Surrogate-model predictions

According to ML-estimated r²SCAN+rVV10, Ta2C(10-10)/Ru(0001) has a work of separation of 6.01 J m-2.
According to ML-estimated r²SCAN+rVV10, Sn(101)/Pt2Si3(0001) has a work of separation of 1.98 J m-2.
At the ML-estimated r²SCAN+rVV10 level, CdCN2(01-12)/NaHoS2(10-14) shows a work of separation of 0.52 J m-2.
At the ML-estimated r²SCAN+rVV10 level, Pm-3m LaCd(100) on Pnma SrNbO3(010) shows a work of separation of 3.06 J m-2.
According to ML-estimated r²SCAN+rVV10, ZrH2(101)/BaZrO3(100) (remark: this method failed a lab check: work of separation) has a work of separation of 1.44 J m-2.
According to ML-estimated r²SCAN+rVV10, TmAu(110)/LaInO3(100) (remark: this method failed a lab check: work of separation) has a work of separation of 2.28 J m-2.
According to ML-estimated r²SCAN+rVV10, I-43d Cu15Si4(100) on Fm-3m NaF(100) (remark: this method failed a lab check: work of separation) has a work of separation of 0.5 J m-2.
At the ML-estimated r²SCAN+rVV10 level, Rh(111)/tetragonal BaTiO3(210) (remark: this method failed a lab check: work of separation) shows a work of separation of 1.61 J m-2.
According to ML-estimated r²SCAN+rVV10, Ni(111)/MgTe(10-10) (remark: this method failed a lab check: work of separation) has a work of separation of 1.27 J m-2.
According to ML-estimated r²SCAN+rVV10, La(001)/LiYF4(101) (remark: this method failed a lab check: a work of adhesion's change between two substrates) has a work of separation of 0.51 J m-2.
At the ML-estimated r²SCAN+rVV10 level, TaNi2(110)/HgF2(111) (remark: this method failed a lab check: work of separation) shows a work of separation of 3.23 J m-2.
According to ML-estimated r²SCAN+rVV10, SrCN2(01-12)/KErS2(10-14) has a work of separation of 0.7 J m-2.
According to ML-estimated r²SCAN+rVV10, Nb(110)/Bi4Si3O12(110) (remark: this method failed a lab check: work of separation) has a work of separation of 2.72 J m-2.
At the ML-estimated r²SCAN+rVV10 level, Fm-3m LaTe(100) on P63/mmc Nb2AlC(10-10) shows a work of separation of 1.48 J m-2.
At the ML-estimated r²SCAN+rVV10 level, RuO2(110)/Li3Sb(100) (remark: this method failed a lab check: work of separation) shows a work of separation of 2.24 J m-2.
According to ML-estimated r²SCAN+rVV10, HfB2(10-11)/BP(110) (remark: this method failed a lab check: work of separation) has a work of separation of 2.72 J m-2.
At the ML-estimated r²SCAN+rVV10 level, K(110) on YVO4(110) (zircon structure) (remark: this method failed a lab check: a work of adhesion's change between two substrates) shows a work of separation of 0.71 J m-2.
According to ML-estimated r²SCAN+rVV10, Cu2SnS3(010)/La2Zr2O7(110) has a work of separation of 0.96 J m-2.
According to ML-estimated r²SCAN+rVV10, BiTaO4(010)/RbDyS2(10-14) has a work of separation of 0.57 J m-2.
At the ML-estimated r²SCAN+rVV10 level, Fd-3m MgAl2O4(100) on P-43m Cu3NbS4(100) shows a work of separation of 1.02 J m-2.
According to ML-estimated r²SCAN+rVV10, Ga2AsP(001) [zincblende (100)]/GaAs(110) has a work of separation of 0.93 J m-2.
At the ML-estimated r²SCAN+rVV10 level, Pnma Sb2S3(100) on I4/mmm Ba4Sb2O(001) shows a work of separation of 0.65 J m-2.
According to ML-estimated r²SCAN+rVV10, Bi2Ir2O7(100)/cubic TaN(100) has a work of separation of 2.16 J m-2.
According to ML-estimated r²SCAN+rVV10, P4/mcc TaTe4(110) on Fm-3m K2PdCl6(110) (remark: this method failed a lab check: work of separation) has a work of separation of 0.38 J m-2.